# ML estimates for possibly hypothetical materials (not first-principles results)

Crystal  Symmetry  Case  Theory  Remark  Result
trigonal AgNb3F18  P-31m, trigonal  -  ML-HSE06  -  optical dielectric constant 2.48
glassy (Y2O3)0.43(HfO2)0.519(Al2O3)0.052  -  -  ML-r2SCAN  a learned potential made the glass  static dielectric constant 18.4
cubic potassium antimonide  Fm-3m, cubic  point defect Te_Sb, under the most favorable growth conditions for the defect  ML-r2SCAN+rVV10 with HSE06 band edges  further charges may be stable  midgap formation energy 0.02 eV
hexagonal YAl8V3Ge2Se10  P6_3/mcm, hexagonal  -  ML-r2SCAN  -  average electron effective mass 1.08 m_0
tetragonal Sc3MgAl2  P4/mmm, tetragonal  -  ML-r2SCAN  -  incompressibility 69 GPa
tetragonal Sr3Ti2O7  I4/mmm, tetragonal  point defect Cl_O  ML-HSE06  further charges may be stable  (+1/0) charge transition level above the VBM 3.49 eV
monoclinic TaNb8Fe4Au(001)  P2/m, monoclinic  -  ML-r2SCAN  -  work function φ 4.41 eV
cubic TaIr3 (100) on top of tetragonal ZnSnP2 (110)  -  -  ML-r2SCAN+rVV10 with HSE06 band edges  this method failed a lab check  n-type barrier height 0.82 eV
hexagonal Mg2Al9Ru9Pt2  P6_3/mmc, hexagonal  -  ML-r2SCAN  -  estimated band gap 0.00 eV
orthorhombic Mg7Ga3Sb3S7  Pmm2, orthorhombic  -  ML-r2SCAN and r2SCAN+rVV10  -  εs 9.8
orthorhombic Mn2CoIr9  Fmm2, orthorhombic  -  ML-r2SCAN  -  heat of formation -0.13 eV atom⁻¹
rhombohedral NiPd3Sb8  R-3, rhombohedral  -  ML-r2SCAN  -  incompressibility 95 GPa
monoclinic Mg4GeS6  Cc, monoclinic  -  ML-r2SCAN  -  incompressibility 41.9 GPa
glassy C63Si18N14H5 (2.987 g/cm3)  -  -  ML-r2SCAN+rVV10  a learned potential made the glass  energy of formation ΔEf 0.20 eV atom⁻¹
Mg3La on Si(001)  -  -  ML-r2SCAN with HSE06 band edges  this method failed a lab check  n-type barrier height 0.16 eV
hexagonal Ta2Be3Al(0001)  P6_3/mmc, hexagonal  -  ML-RPBE  -  DFT-RPBE adsorption energy E_ads of O -2.05 eV